{"formula": "amorphous Al54Zr38Hf8 oxide", "xc": "ML-r²SCAN with HSE06's shift", "remark": "a learned potential made the glass; this method failed a lab check", "predicted Tauc bandgap Eg [eV]": 5.43}
{"formula": "amorphous Si80Te20 oxide", "xc": "ML-r²SCAN with HSE06's shift", "remark": "a learned potential made the glass; this method failed a lab check", "predicted Tauc bandgap Eg [eV]": 4.44}